Estimated by a model fitted to DFT

[ML-predicted HSE06] bixbyite In2O3 [Ia-3], 1NN complex of substitutional Cd on the In site with the Na-on-In substitution (remark: shallow levels aren't counted): ε(-1/-2) − E_V = 1.45 eV
[estimated HSE06] cubic Sc2O3, As at a Sc site paired with a vacancy on the O site (remark: shallow levels aren't counted): position of the 0/-1 level above the VBM = 4.29 eV
[ML-predicted HSE06] α-Al2O3, single Mn interstitial immediately neighbouring the H_i defect (remark: shallow levels aren't counted): +5/+4 thermodynamic level (from VBM) = 0.27 eV
[ML-estimated HSE06] wurtzite ZnO, Fe in place of one Zn atom beside Al at a Zn site (remark: shallow levels aren't counted): ε(+2/+1) above the valence band maximum = 1.31 eV
[ML-HSE06] rhombohedral perovskite LaAlO3, Mo on Al's site next to Sn on La's site (remark: shallow levels aren't counted): -1/-2 level, VBM-referenced = 5.02 eV
[estimated HSE06] cuprite Cu2O, nearest-neighbor pair of a titanium atom occupying a copper site and sodium on the copper site (remark: shallow levels aren't counted): ε(+1/0) above the valence band maximum = 1.85 eV
[estimated HSE06] 4H-SiC [P63mc], interstitial H and one Bi atom in place of a host Si atom side by side (remark: shallow levels aren't counted): location of ε(+2/0) above the valence band edge = 1.12 eV
[ML-estimated HSE06] hafnon, HfSiO4, Mg substituting for Hf next to Si in place of one Hf atom (remark: shallow levels aren't counted): transition level above valence band (0/-1) = 1.22 eV
[estimated HSE06] β-Ga2O3 [C2/m], Se on O's site next to Sn on Ga's site (remark: shallow levels aren't counted): +5/+3 charge-state transition energy above the VBM = 0.36 eV
[estimated HSE06] zinc-blende AlAs, Cu_Al-Nb_Al complex (remark: shallow levels aren't counted): position of the +1/0 level above the VBM = 0.39 eV
[ML-HSE06] monoclinic HfO2, P on Hf's site next to Sc on Hf's site (remark: shallow levels aren't counted): thermodynamic -2/-4 level above the valence band = 5.27 eV
[ML-predicted HSE06] wurtzite GaN [P63mc], nearest-neighbour pair of the Cd_Ga substitutional defect and an interstitial Ni atom (remark: shallow levels aren't counted): thermodynamic 0/-1 level above the valence band = 2.4 eV
[ML-HSE06] rutile (TiO2), nearest-neighbour pair of interstitial F and Li on the Ti sublattice (remark: shallow levels aren't counted): transition level above valence band (-2/-4) = 1.16 eV
[ML-estimated HSE06] monoclinic ZrO2, Zr_i defect with the La-on-Zr substitution as its nearest neighbour (remark: shallow levels aren't counted): +1/0 level, VBM-referenced = 4.4 eV
[estimated HSE06] zinc-blende CdTe [F-43m], Na_Cd-Ti_Cd pair (remark: shallow levels aren't counted): transition level for 0/-1 relative to the VBM = 1.13 eV
[ML-HSE06] A-La2O3, nearest-neighbour configuration of substitutional Ga on the O site and an empty O lattice site (remark: shallow levels aren't counted): transition level above valence band (+8/+7) = 0.01 eV